All results below come from a machine-learned surrogate that estimates what the named method would give; none is a calculation or measurement. Some random noise has been added.

What does estimated HSE06 give for the defect-pair binding energy (all species neutral, positive for attraction) of the 1NN complex of substitutional Pt on the Al site with the Zr_i defect in AlN? 4.73 eV.
The incremental binding energy (separate cluster and interstitial minus the combined complex, all neutral) obtained with estimated HSE06 for the Hf interstitial bound to a vacancy with two Ge on neighbouring lattice sites in silicon is 3.5 eV.
The estimated HSE06 prediction for the binding energy of the added interstitial of a cluster of two Al substituted next to a vacancy in Si (Fd-3m) after capturing interstitial Cr (remark: all defects neutral) is about 2.3 eV.
Here the interface segregation energy (lowest-energy interface site minus semiconductor bulk site) for substitutional N on the Ge site where ZrVSi meets Ge(110) (remark: an idealized interface) is given by estimated r2SCAN as about -4.6 eV.
The estimated HSE06 pair binding energy for substitutional Na on the B site adjacent to a single Ni interstitial in BAs (F-43m) (remark: all defects neutral) is about 2.9 eV.
The short answer is that the estimated r2SCAN relaxed separation work for In(101) on C-ended W2C(110) (ζ-Fe2N structure) with F at 10.0 atoms per nm² where the two meet (remark: not checked against measurements) is 0.94 J/m2.
Property: relaxed film-substrate work of separation; system: the Al(001)-on-Mo2C(110) (ζ-Fe2N structure) interface carrying 3/4 ML of N (remark: not checked against measurements); estimated r2SCAN value: 2.2 J/m².
For a system consisting of the 1NN complex of one As atom in place of a host N atom with one N atom in an interstitial position in bulk hexagonal BN, the estimated HSE06 pairing energy (isolated neutral defects minus neutral pair, positive if bound) is 3.4 eV.
Density functional theory with estimated HSE06 puts the defect binding energy (pair and separate parts all uncharged, positive means bound) for the nearest-neighbour configuration of a substitutional Ru atom and the Li interstitial in Si at 1.54 eV.
This section concerns a layer of Ag(111) on a substrate of baddeleyite-type HfO2(111) with 8.2e14 atoms/cm² of S sandwiched between them (remark: not checked against measurements), whose work of adhesion (energy per area to part the interface into relaxed surfaces, leaving the impurity where the energy is lower) in estimated r2SCAN is 0.1 J/m².
For reference, the estimated HSE06 neutral-state binding energy for an interstitial Zr atom immediately neighbouring one Fe atom in an interstitial position in hafnon, HfSiO4 is about 0.2 eV.
The segregation energy (negative when the best interface site is more stable than a site inside the semiconductor) for an extra Ta atom between lattice sites at the amorphous Zr0.9Al0.1O1.95/Si(001) interface (remark: an idealized interface; a learned potential made the glass), according to estimated r2SCAN, is -0.1 eV.
